Estimates, from a fitted model

Columns: ML-estimated volume per atom [Å^3]; ML-estimated formation enthalpy per atom [eV/atom]; ML-estimated Young's modulus [GPa]
YCoSb | 20 -0.76 136
PrNd2MoClO6 | 15.3 -3.17 125
LaTcNiH$_7$Os$_2$ | 9.6 -0.23 134
H$_2$K$_4$N$_6$O$_{13}$Ru | 14.5 -0.80 22.2
SbSe$_6$ICl$_{5.82}$F$_{0.18}$ | 30 -0.42 15.6
NdInGa$_2$ | 22 -0.58 85
Ce$_3$Sm$_2$Ga$_{10}$B$_3$Ru$_6$ | 16.8 -0.65 151
MnSi$_2$Pb$_2$ClO$_7$ | 15.0 -2.29 80
Ti2InSbO6 | 13.5 -2.49 114
As$_3$NaO$_{12}$Sn$_4$ | 14.8 -1.72 76
monoclinic Na$_2$InP$_2$ (space group P2$_1$/c) | 23 -0.47 47.0
Er$_3$Zn$_2$O$_8$Si$_2$F$_5$ | 11.6 -3.46 157
Rb$_2$TiSe$_3$ | 32 -1.40 27.0
Sb$_5$Se$_5$Br | 29 -0.27 35.6
Sr$_3$NiCoN$_6$ | 15.5 -0.55 101
RbAg$_2$BiS$_3$ | 25 -0.52 33.4
EuInO3 | 13.5 -2.72 174
PtIn | 19.3 -0.55 137
Fe$_7$Sb$_{10}$S$_{18}$Cl$_8$ | 22 -0.57 43.3
H9PtC5O3F2 | 9.6 -0.59 19.0
SbAsS | 24 -0.18 48.6
MnC₈N₆ (space group P31m, No. 157) | 15.7 0.30 33.2
Ca$_3$ErRhO$_6$ | 12.7 -2.96 174
Cs2GeI6 (space group P21/c) | 43 -0.98 13.0